Estimates from a network trained on simulations for real and hypothetical materials.

SrAu6Zn6 (space group Immm), (103) surface
functional: ML-r2SCAN
WF: 3.92 eV

orthorhombic Pu3GeS2 (space group No. 71), (103) face
functional: ML-PBEsol
WF: 3.24 eV

orthorhombic InZn2Hf2 (space group No. 65), (061) face
functional: ML-r2SCAN
WF: 4.27 eV

Ni4IrCu4 (space group I4/mmm), (001) surface
functional: ML-r2SCAN
WF: 4.58 eV

cubic LaPtPa (space group No. 216), (210) face
functional: ML-r2SCAN
WF: 2.96 eV

PrY3Zn2 (space group C2/m), (100) surface
functional: ML-r2SCAN
WF: 3.10 eV

tetragonal CoNb2 (space group No. 139), (001) face
functional: ML-r2SCAN
WF: 4.21 eV

rhombohedral Mn2AsBi (space group No. 166), (10-14) face
functional: ML-r2SCAN+rVV10
WF: 4.24 eV